Machine-learning estimates, not calculations

Q: What does surrogate r²SCAN+rVV10 give for cubic YP(100) with a cubic MgPd(110) overlayer?
A: The work per unit area to separate the interface into two free surfaces is 1.43 J m⁻².

Q: What does surrogate r²SCAN+rVV10 give for P6/mmm TaB2(0001) on R-3m RbHoS2(0001) (remark: this method failed a lab check: work of separation)?
A: The work per unit area to separate the interface into two free surfaces is 0.42 J m⁻².